ML estimates for possibly hypothetical materials:

Q: What does an ML model of the study of a defect (r2SCAN+rVV10, against HSE06's band edges) give for In incorporated on the Ge sublattice (In$_\text{Ge}$) in BeGeN$_2$ in No. 33 (remark: further charges may be stable)?
A: The defect formation energy at mid-gap under the most favorable growth conditions is 1.97 eV.

Q: What does ML-r2SCAN with HSE06 band edges give for H incorporated on the O sublattice (H$_\text{O}$) in Am$_2$CO$_5$ in No. 63 (in the growth that favours it most) (remark: further charges may be stable)?
A: The defect formation energy at mid-gap is 1.09 eV.

Task: estimate the ML-r2SCAN with HSE06 band edges result for Co incorporated on the Al sublattice (Co$_\text{Al}$) in ordered Ga$_{0.75}$Al$_{0.25}$N in No. 215 (in the growth that favours it most) (remark: further charges may be stable).
Answer: defect formation energy at mid-gap 2.32 eV

Q: What does ML-r2SCAN with HSE06 band edges give for C in an interstitial position (C$_\text{i}$) in BeO$_3$Si in No. 148 (in the growth that favours it most) (remark: further charges may be stable)?
A: The defect formation energy at mid-gap is 7.22 eV.

Q: What does ML-r2SCAN+rVV10 with HSE06 band edges give for Ni incorporated on the Al sublattice (Ni$_\text{Al}$) in ordered In$_{0.5}$Al$_{0.5}$As in No. 122 (in the growth that favours it most) (remark: further charges may be stable)?
A: The defect formation energy at mid-gap is 1.46 eV.

Task: estimate the ML-r2SCAN with HSE06 band edges result for interstitial O in BaWO4 in I41/a (in the growth that favours it most) (remark: further charges may be stable).
Answer: defect formation energy at mid-gap 1.99 eV

Task: estimate the ML model of the study of a defect (r2SCAN, against HSE06's band edges) result for Rh incorporated on the W sublattice (Rh$_\text{W}$) in O$_{19}$Sr$_7$W$_4$ in No. 12 (remark: further charges may be stable).
Answer: defect formation energy at mid-gap under the most favorable growth conditions 1.04 eV

Task: estimate the ML-r2SCAN with HSE06 band edges result for N incorporated on the Se sublattice (N$_\text{Se}$) in Na$_2$PdSe$_2$ in No. 36 (in the growth that favours it most) (remark: further charges may be stable).
Answer: defect formation energy at mid-gap 3.49 eV

Task: estimate the ML-r2SCAN with HSE06 band edges result for a Cd antisite on the Zn site (Cd$_\text{Zn}$) in ordered Cd$_{0.2}$Zn$_{0.8}$O in No. 119 (in the growth that favours it most) (remark: further charges may be stable).
Answer: defect formation energy at mid-gap 0.36 eV

Q: What does ML-r2SCAN with HSE06 band edges give for an O self-interstitial (O$_\text{i}$) in strontium orthosilicate in No. 139 (in the growth that favours it most) (remark: further charges may be stable)?
A: The defect formation energy at mid-gap is 2.60 eV.

Task: estimate the ML model of the study of a defect (r2SCAN, against HSE06's band edges) result for interstitial F in Ge3SiO8 in Cmmm (remark: further charges may be stable).
Answer: defect formation energy at mid-gap under the most favorable growth conditions 5.51 eV

Q: What does an ML model of the study of a defect (r2SCAN, against HSE06's band edges) give for V on Si's site in SiS2 in I-42d (remark: further charges may be stable)?
A: The defect formation energy at mid-gap under the most favorable growth conditions is 1.00 eV.

Task: estimate the ML-r2SCAN with HSE06 band edges result for Cu incorporated on the Zn sublattice (Cu$_\text{Zn}$) in ordered Mg$_{0.5}$Zn$_{0.5}$S in No. 115 (in the growth that favours it most) (remark: further charges may be stable).
Answer: defect formation energy at mid-gap 0.30 eV

Q: What does ML-r2SCAN+rVV10 with HSE06 band edges give for a Ca vacancy defect (Vac$_\text{Ca}$) in CaCuLuS$_2$Se in No. 63 (in the growth that favours it most) (remark: further charges may be stable)?
A: The defect formation energy at mid-gap is 0.13 eV.

Task: estimate the ML model of the study of a defect (r2SCAN, against HSE06's band edges) result for H in an interstitial position (H$_\text{i}$) in Ga$_2$GeS in No. 122 (remark: further charges may be stable).
Answer: defect formation energy at mid-gap under the most favorable growth conditions 1.53 eV

Q: What does ML-r2SCAN with HSE06 band edges give for Mg incorporated on the Tb sublattice (Mg$_\text{Tb}$) in xenotime terbium phosphate (in the growth that favours it most) (remark: further charges may be stable)?
A: The defect formation energy at mid-gap is -0.51 eV.

Q: What does ML-r2SCAN with HSE06 band edges give for Cd on Bi's site in Bi6Ti3TeO18 in P1 (in the growth that favours it most) (remark: further charges may be stable)?
A: The defect formation energy at mid-gap is 0.84 eV.

Q: What does ML-r2SCAN with HSE06 band edges give for Sn incorporated on the Ge sublattice (Sn$_\text{Ge}$) in ordered Ge$_{0.1875}$Si$_{0.8125}$ in No. 1 (in the growth that favours it most) (remark: further charges may be stable)?
A: The defect formation energy at mid-gap is 0.48 eV.

Task: estimate the ML model of the study of a defect (r2SCAN, against HSE06's band edges) result for B incorporated on the Si sublattice (B$_\text{Si}$) in CdN$_2$Si in No. 33 (remark: further charges may be stable).
Answer: defect formation energy at mid-gap under the most favorable growth conditions 2.83 eV

Q: What does ML-r2SCAN+rVV10 with HSE06 band edges give for Cs vacancy in Cs3Bi2Cl9 in P-3m1 (in the growth that favours it most) (remark: further charges may be stable)?
A: The defect formation energy at mid-gap is 0.43 eV.

Q: What does ML-r2SCAN+rVV10 with HSE06 band edges give for O incorporated on the Se sublattice (O$_\text{Se}$) in Rb$_2$Se$_2$ in No. 189 (in the growth that favours it most) (remark: further charges may be stable)?
A: The defect formation energy at mid-gap is 1.23 eV.

Task: estimate the ML-r2SCAN+rVV10 with HSE06 band edges result for an Ac self-interstitial (Ac$_\text{i}$) in actinium iodide in No. 176 (in the growth that favours it most) (remark: further charges may be stable).
Answer: defect formation energy at mid-gap -1.27 eV

Q: What does ML-r2SCAN with HSE06 band edges give for S incorporated on the P sublattice (S$_\text{P}$) in BeMgP$_4$Sn$_2$ in No. 82 (in the growth that favours it most) (remark: further charges may be stable)?
A: The defect formation energy at mid-gap is 1.45 eV.

Task: estimate the ML-r2SCAN+rVV10 with HSE06 band edges result for Li incorporated on the Mg sublattice (Li$_\text{Mg}$) in ordered Mg$_{0.5}$Hg$_{0.5}$Se in No. 115 (in the growth that favours it most) (remark: further charges may be stable).
Answer: defect formation energy at mid-gap 0.36 eV

Task: estimate the ML model of the study of a defect (r2SCAN+rVV10, against HSE06's band edges) result for H in an interstitial position (H$_\text{i}$) in silicon diiodide in No. 176 (remark: further charges may be stable).
Answer: defect formation energy at mid-gap under the most favorable growth conditions 1.57 eV

Task: estimate the ML model of the study of a defect (r2SCAN, against HSE06's band edges, with one trapped carrier's self-interaction removed) result for a Be antisite on the Sn site (Be$_\text{Sn}$) in Be$_2$CuS$_4$Sn in No. 121 (remark: further charges may be stable).
Answer: defect formation energy at mid-gap under the most favorable growth conditions 0.60 eV

Task: estimate the ML-r2SCAN with HSE06 band edges result for an O vacancy defect (Vac$_\text{O}$) in Bi$_5$La$_3$O$_{12}$ in No. 1 (in the growth that favours it most) (remark: further charges may be stable).
Answer: defect formation energy at mid-gap 0.36 eV

Q: What does ML-r2SCAN+rVV10 with HSE06 band edges give for Eu incorporated on the Mg sublattice (Eu$_\text{Mg}$) in GeMgSb$_2$ in No. 122 (in the growth that favours it most) (remark: further charges may be stable)?
A: The defect formation energy at mid-gap is 1.70 eV.

Q: What does ML-r2SCAN+rVV10 with HSE06 band edges give for H in an interstitial position (H$_\text{i}$) in S$_4$Sn$_2$U in No. 55 (in the growth that favours it most) (remark: further charges may be stable)?
A: The defect formation energy at mid-gap is 1.26 eV.

Q: What does ML-r2SCAN with HSE06 band edges give for Si vacancy in Si3N4 in P-43m (in the growth that favours it most) (remark: further charges may be stable)?
A: The defect formation energy at mid-gap is 8.32 eV.

Task: estimate the ML-r2SCAN+rVV10 with HSE06 band edges result for O incorporated on the H sublattice (O$_\text{H}$) in C$_7$H$_{11}$Cl$_4$N$_2$Sb in No. 15 (in the growth that favours it most) (remark: further charges may be stable).
Answer: defect formation energy at mid-gap 1.44 eV

Q: What does ML-r2SCAN+rVV10 with HSE06 band edges give for F incorporated on the Te sublattice (F$_\text{Te}$) in cinnabar-type mercury telluride (in the growth that favours it most) (remark: further charges may be stable)?
A: The defect formation energy at mid-gap is 0.99 eV.